Estimated by a model fitted to DFT

tetragonal Cr5B3(001) on a hexagonal ScB2(11-20) substrate | ML-r²SCAN+rVV10 | work of separation: 4.85 J/m²
hexagonal Ti2GaN(0001) on a hexagonal MoN(10-11) substrate | ML-r²SCAN+rVV10 | work of separation: 5.16 J/m²
orthorhombic SrNbO3(010) on a cubic SiGe(110) substrate | ML-r²SCAN+rVV10 (remark: this method failed a lab check: work of separation) | work of separation: 1.64 J/m²
rhombohedral Bi4Se3(0001) on a cubic V(100) substrate | ML-r²SCAN+rVV10 | work of separation: 2.85 J/m²